All values below are estimates from a machine-learned model of what the named method would give, not calculations or measurements. Some random noise has been added.

The estimated r2SCAN+rVV10 data give the relaxed work of separation for Ir(111) deposited over 4.2 H atoms per square nanometre on O-ended delafossite-type PtCoO2(0001) (remark: this method has passed no lab check, and failed one on pairs that react) as about 1.70 J/m².
The estimated r2SCAN data give the best-site segregation energy for the Ir2Si/Ge(110) interface with substitutional S (remark: an idealized interface) as -2.4 eV.
The predicted energy of segregation (dopant at the optimal interface site minus dopant in the semiconductor) for a single Ru interstitial where ScSb meets Si(001) (remark: an idealized interface), using estimated r2SCAN, is about -2.1 eV.
We consider the Ag(111)/B-ended aluminium diboride-type TiB2(0001) interface after the addition of 5.4 atoms of H per square nanometre (remark: not checked against measurements), for which the estimated r2SCAN impurity-modified work of separation is 1.2 J/m².
The estimated r2SCAN prediction for the interfacial work of separation (both surfaces relaxed, impurity retained by the one that binds it more strongly) of Ru(0001) on B-ended ScB2(11-21) (aluminium diboride structure) with 6.4 atoms of Si per square nanometre trapped beneath the film (remark: not checked against measurements) is 3.07 J/m2.
Going by estimated HSE06, the capture energy (drop in energy on adding one neutral interstitial to the neutral cluster) for a cluster of three B substituted next to a vacancy in germanium after capturing the Zn interstitial should be about 4.3 eV.
Note that the estimated HSE06 defect binding energy (pair and separate parts all uncharged, positive means bound) for an interstitial Co atom immediately neighbouring the Cu_i defect in Ge (Fd-3m) is 0.4 eV.
